Estimates, from a fitted model

For each compound: ML-estimated refraction index; ML-estimated Young's modulus [GPa]
LiSb5O8: 2.1 50
Tl$_2$MnS$_2$O$_{14}$H$_{12}$: 1.6 26
NaCrBr$_3$: 1.8 20
La5Ti2AgTe7S5: 3.1 66
K$_3$MgSi$_2$ClO$_6$: 1.5 71
K$_2$Fe$_2$Se$_3$O$_{12}$: 1.8 57
Na3MgRhSe2O8: 1.8 90
Ag$_{0.6}$Cu$_{0.4}$O$_{1.968}$: 3.3 75